All results below come from a machine-learned surrogate that estimates what the named method would give; none is a calculation or measurement. Some random noise has been added.

At the ML-estimated HSE06 level, the E_bind for neutral defects (isolated defects minus complex) for In_Ga-Pd_i in GaAs is 0.44 eV.
The ML-estimated HSE06 data give the binding energy (neutral defects, > 0 is attractive) for Bi on Ge's site next to interstitial Sc in rutile GeO2 (P42/mnm) as 0.95 eV.
Applied to N_{O}–Ni_{i} in rutile GeO2, ML-estimated HSE06 gives the binding energy Eb (positive if bound) for neutral defects as 3.3 eV.
[ML-estimated HSE06] The binding energy Eb (neutral defects, isolated defects minus complex) for a H–Mo defect pair (H_O–Mo_Hf) in zircon-type HfSiO4 is 0.9 eV.
We report the ML-estimated HSE06 E<sub>bind</sub> for neutral pair from neutral constituents (> 0 is attractive) for Na on Al's site next to Sb on Al's site in wurtzite AlN (P63mc) as 5.4 eV.
The table lists the ML-estimated HSE06 binding energy (positive if they attract) (between neutral defects) for tin substituting for silicon neighboring an interstitial sulfur atom in 3C-SiC as 0.70 eV.
